Gd<sub>2</sub>GaC (20-21) [P6<sub>3</sub>/mmc] by ML-RPBE -> ΔE_H (RPBE) -0.74 eV